Machine-learning estimates for real and hypothetical materials

We ran ML-r²SCAN on amorphous SiB2.091C6 (2.823 g/cc) (remark: a learned potential made the glass) and found that its static dielectric constant ε0 is 15.

When Ca7MnB6O18 (space group C2/m) is calculated with ML-r2SCAN+U and HSE06, the static relative permittivity is 11.

We ran ML-r²SCAN on amorphous HfO2 with a FeRu metal gate, interfacial oxygen 7 nm⁻² (remark: a learned potential made the glass; this method failed a lab check) and found that its EWF is 5.2 eV.

We ran ML-r2SCAN+rVV10 on Pb(001)/Li2O(110) (remark: this method failed a lab check) and found that its work of separation W_sep is 0.5 J/m2.

When Co6NbZrRb2O16 (space group I4mm) is calculated with ML-r²SCAN, the predicted bandgap is 0.0 eV.

When Mn3Se2 (01-12) (space group R32) is calculated with ML-r²SCAN, the ΔE_H2O* (r2SCAN) is -0.7 eV.

When amorphous FeMgB (atomic ratio Fe:Mg:B = 80:7:13) is calculated with ML-r²SCAN (remark: a learned potential made the glass), the formation energy relative to the pure elements is 0.1 eV per atom.

When amorphous HfO2 with a ZrSi metal gate, interfacial oxygen 2 nm⁻² is calculated with ML-r²SCAN (remark: a learned potential made the glass), the rigid work of separation is 3.0 J/m2.